ML estimates (not simulated directly)

formula & symmetry & functional & remark & result \\
\hline
tetragonal Tb$_{4}$Y$_{14}$Cu$_{14}$Bi$_{7}$P$_{3}$ & P4/mbm, no. 127 & ML-r2SCAN & - & E$_{f}$ -0.76 eV per atom \\
Pd5Te8S2 & Cm & ML-r2SCAN+rVV10 & - & ħω_p 2.92 eV \\
triclinic Li$_{2}$GaO$_{3}$ & P$\bar{1}$, no. 2 & ML-r2SCAN & - & E$_{f}$ -1.89 eV per atom \\
interface of Y$_{0.5}$Bi$_{0.5}$Sc$_{0.75}$Lu$_{0.25}$O$_{3}$ with SrZr$_{x}$Ge$_{1-x}$O$_{3}$ (x = 0.25) on SrTiO$_{3}$(001) & - & an ML model of a dielectric-dependent hybrid with spin–orbit coupling & this method failed a lab check & barrier height for electrons going from Y$_{0.5}$Bi$_{0.5}$Sc$_{0.75}$Lu$_{0.25}$O$_{3}$ to SrZr$_{0.25}$Ge$_{0.75}$O$_{3}$ -0.63 eV \\
Ca5LaIn7Hg2Pd5 & Cmmm & ML-r2SCAN & - & estimated band gap 0.00 eV \\
interface of InAs$_{1-x}$P$_{x}$ (x = 0.375) with Al$_{x}$Ga$_{1-x}$Sb (x = 0.6875) on GaAs(001) & - & ML-HSE06 with spin–orbit coupling & this method failed a lab check & barrier height for electrons going from InAs$_{0.625}$P$_{0.375}$ to Al$_{0.6875}$Ga$_{0.3125}$Sb 0.48 eV \\
monoclinic LiBrO$_{3}$ & Pc, no. 7 & ML-HSE06 & - & estimated band gap 6.01 eV \\
I4122 CdAs2(100) on R-3m Ge4As2Te7(0001) & - & ML-r2SCAN+rVV10 with HSE06 band edges & - & barrier height for holes going from CdAs$_{2}$ to Ge$_{4}$As$_{2}$Te$_{7}$ -0.23 eV \\